A fitted model's guesses for materials that may not exist:

InGa2N3 (Cmc21), Ga and In on each other's sites, charge: 0 / ML-DFT-r2SCAN / formation energy of a close antisite pair: 0.26 eV